Every entry in this file is a machine-learned estimate of what the listed functional would return, not a calculated or measured result. Some random noise has been added.

With exchange and correlation described by ML-r2SCAN+rVV10, the relaxed work of separation (cost per unit area of detaching the film, with the impurity on the more favourable face) for NiAl(110) bonded to rhombohedral perovskite-type LaAlO₃(101̄0) with N at 3.6 atoms per nm² in between (remark: this method failed a lab check: a work of adhesion's change between two substrates) is 1.3 J m⁻².
Turning to the N interstitial located at the Ge(111)/Mo₃Ge boundary (remark: an idealized interface), the ML-r2SCAN interface segregation energy (referenced to the dopant inside the semiconductor, negative if the best interface site attracts it) amounts to -1.80 eV.
For the binding energy (positive if they attract) (between neutral defects) for Si on B's site next to interstitial vanadium in cubic BAs (F-43m), the ML-HSE06 value is 0.61 eV.
ML-r2SCAN | interstitial Pt at an interface site in the ZrCu₅/Si(111) stack (remark: an idealized interface) | interface segregation energy | -2.6 eV
At the ML-r2SCAN+rVV10 level, the interfacial work of separation (both surfaces relaxed, impurity retained by the one that binds it more strongly) for the Ag(111)/CuAl2-type Ni₂B(112) stack with 0.89 ML of Cl between the layers (remark: this method has passed no lab check, and failed one on pairs that react) is 1.9 J m⁻².
ML-HSE06 binding energy (positive if they attract) (between neutral defects) for bismuth at the oxygen position complexed with the zirconium interstitial in bixbyite diindium trioxide (Ia-3): 0.46 eV.
The predicted minimum segregation energy (interface minus semiconductor interior, at the most favourable site) for P on the Si sublattice in the interfacial region of Ti/SiGe(001) (remark: an idealized interface), using ML-r2SCAN, is -1.8 eV.
For a system consisting of a defect pair of an interstitial B atom and N replacing O in alpha-quartz SiO$_2$, the ML-HSE06 binding energy for neutral pair from neutral constituents (positive means attraction) is about 5.4 eV.
Next is a layer of Li(110) on a substrate of N-terminated ε-Fe2N-type Ta₂N(1̄21̄1) with S impurities at 2.0e14 cm⁻² sandwiched between them (remark: this method has passed no lab check, and failed one on pairs that react), where ML-r2SCAN+rVV10 puts the relaxed work of separation (cost per unit area of detaching the film, with the impurity on the more favourable face) at about 2.1 J m⁻².
